Surrogate-model predictions.

Compound, Space group, Method, Position of the strongest infrared absorption band [cm^-1]
As4Mg19O2S2Se9, P-1, ML-r2SCAN+rVV10 and r2SCAN, 372
BaGa2Se4, Cccm, ML-r2SCAN+rVV10 and r2SCAN, 214
CuF6Ir, P-1, ML-PBEsol+U, 555
Ga2STe2, I4_1md, ML-r2SCAN+rVV10 and r2SCAN, 311